Estimates, from a fitted model

# ML-estimated band gap [eV]; ML-estimated bulk modulus K [GPa]; ML-estimated zero-frequency dielectric constant; ML-estimated linear thermal expansion coefficient [10⁻⁶/K]
SmRbMo2S8 is 1.8, 23.7, 10.9, 19.4
KV2PS10 is 1.5, 17.1, 8.1, 23.3
LiGa2H6BrO6 is 5.2, 36.3, 6.3, 19.8
SrLiPSe4 is 2.6, 28.8, 10.4, 18.7
LiLaGa4O8 is 4.8, 110, 12.4, 8.7
NiS0.72Se1.28 is 0.21, 83, 15.1, 11.7
CeGaO3 is 2.5, 175, 23.8, 10.7
BaInSeF (space group P4/nmm) is 1.8, 38.3, 18.1, 19.5
Eu4Br3ClO4 is 2.5, 56, 11.1, 14.7
Na0.3K0.7I is 5.7, 13.3, 5.8, 41.9
Ag4SiS4 (space group P21/c) is 2.2, 39.7, 11.3, 15.1
Li2TbTaO5 is 4.7, 113, 20.2, 13.2
GeS0.2Se0.8 is 1.2, 37.4, 22.0, 14.3
Cs2LiGdI6 is 3.5, 13.9, 7.7, 35.1
Ba0.2Ca3.15Pr0.66Bi3 is 0.26, 39.0, 22.6, 16.4
AgSc3Se5 is 1.4, 66, 17.7, 11.1